Estimates from a network trained on simulations (not calculations):

With ML-r2SCAN+rVV10 with HSE06 band edges, we obtain for orthorhombic LaRhO$_{3}$(100) on orthorhombic perovskite GdGaO$_{3}$(100) (remark: 4f levels left out) a valence offset (film less substrate) of 1.7 eV.
With ML-r2SCAN+rVV10 with HSE06 band edges, we obtain for orthorhombic GeAsSe(001) on tetragonal TeO$_{2}$(110) a valence offset (film less substrate) of 0.2 eV.